# Machine-learning estimates for real and hypothetical materials (not first-principles results)

We ran ML-r2SCAN+rVV10 on trigonal MgI2(0001) with an inverse perovskite Ti3AlN(100) overlayer and found that its interface dipole is 0.81 eV.
When monoclinic HfS3(001) with a tetragonal CaO2(001) overlayer, coincidence cell 2 is calculated with ML-r2SCAN+rVV10, the interface dipole is 0.11 eV.